Machine-learning estimates, not calculations

orthorhombic BaCO3 (101)/TiO2 (112) [I4_1/amd] | surrogate r2SCAN+rVV10 | interfacial work of separation: 0.59 J m-2
trigonal Ni2In3 (0001)/cubic Co2MnSi (111) | surrogate r2SCAN+rVV10 | interfacial work of separation: 3.17 J m-2
cubic LaRh2 (111)/B2 NdCd (100) | surrogate r2SCAN+rVV10 | interfacial work of separation: 2.81 J m-2
face-centered cubic Al (100)/B2 TmTl (110) | surrogate r2SCAN+rVV10 | interfacial work of separation: 1.87 J m-2
cubic YSe (100)/rhombohedral NiCl2 (0001) | surrogate r2SCAN+rVV10 (remark: this method failed a lab check: work of separation) | interfacial work of separation: 0.39 J m-2
hexagonal VP (10-10)/orthorhombic BaAg2 (112) | surrogate r2SCAN+rVV10 | interfacial work of separation: 1.57 J m-2
orthorhombic CuSe2 (101)/hexagonal NbAu2 (11-20) | surrogate r2SCAN+rVV10 | interfacial work of separation: 2.1 J m-2
I4/mmm SrGa4(101) on R-3m Ti5Al2C3(0001) | surrogate r2SCAN+rVV10 | interfacial work of separation: 3.28 J m-2
Fm-3m TbAs(100) on Pm-3m NbO(100) | surrogate r2SCAN+rVV10 | interfacial work of separation: 2.7 J m-2
cubic LaH2 (111)/CrB-type NiB (010) | surrogate r2SCAN+rVV10 | interfacial work of separation: 2.11 J m-2
cubic HoTl (100)/cubic IrP3 (100) | surrogate r2SCAN+rVV10 (remark: this method failed a lab check: work of separation) | interfacial work of separation: 3.71 J m-2
orthorhombic TiSi (110)/orthorhombic Ag2BaSnSe4 (001) | surrogate r2SCAN+rVV10 (remark: this method failed a lab check: work of separation) | interfacial work of separation: 1.17 J m-2
hexagonal Be (0001)/cubic CdTe (110) | surrogate r2SCAN+rVV10 (remark: this method failed a lab check: work of separation) | interfacial work of separation: 0.61 J m-2
Pbcn BiVO4(010) on Pmc21 InGaN2(010) [wurtzite (10-10)] | surrogate r2SCAN+rVV10 | interfacial work of separation: 1.17 J m-2
orthorhombic Nb2B3 (010)/cubic BP (110) | surrogate r2SCAN+rVV10 (remark: this method failed a lab check: work of separation) | interfacial work of separation: 3.41 J m-2
trigonal Ti3O (0001)/cubic InAs (111)A | surrogate r2SCAN+rVV10 (remark: this method failed a lab check: work of separation) | interfacial work of separation: 2.56 J m-2